# ML estimates for possibly hypothetical materials

ML-r2SCAN+U, with HSE06's ε∞ predicts that Mg3NiO4 (Pm-3m) has a low-frequency dielectric constant of 9.8.
ML-r2SCAN+U and HSE06 predicts that MnScF6 (Cm) has a low-frequency dielectric constant of 6.7.
ML-r2SCAN and r2SCAN+rVV10 gives Mg3Sn7GePd3Se22 (P42/mmc) a low-frequency dielectric constant of 12.4.
ML-DFT (r2SCAN) predicts that Ga4SnO7 (Pmn21) has a low-frequency dielectric constant of 8.9.
ML-DFT (r2SCAN) predicts that Y2(SO4)3 (R-3c) has a low-frequency dielectric constant of 5.77.
ML-r2SCAN and r2SCAN+rVV10 gives Li2Sc7Sb7Se23 (R3m) a low-frequency dielectric constant of 33.5.
ML-r2SCAN+U and HSE06 gives PdSiWO6 (P42nm) a low-frequency dielectric constant of 18.4.
ML-hybrid DFT (HSE06) gives NiTa2O6 (Pbam) a low-frequency dielectric constant of 39.7.
ML-DFT (r2SCAN) predicts that CaHfWO6 (P312) has a low-frequency dielectric constant of 20.9.
ML-hybrid DFT (HSE06) predicts that YV4Ga3O16 (I41/amd) has a low-frequency dielectric constant of 13.4.
ML-r2SCAN and HSE06 gives KNi(SeO4)(OH) (P21/m) a low-frequency dielectric constant of 6.46.
ML-r2SCAN and r2SCAN+rVV10 predicts that Ba3SrMg2S6 (C2/m) has a low-frequency dielectric constant of 16.1.
ML-DFT (r2SCAN) predicts that Rb3Sc(VO4)2 (P-3m1) has a low-frequency dielectric constant of 13.1.
ML-DFT (r2SCAN) predicts that InHf2(PO4)3 (R-3c) has a low-frequency dielectric constant of 21.1.
ML-DFT (r2SCAN) predicts that Mg3TeO6 (R-3) has a low-frequency dielectric constant of 9.1.
ML-r2SCAN and r2SCAN+rVV10 gives SbP2Se9N3 (C2/c) a low-frequency dielectric constant of 13.2.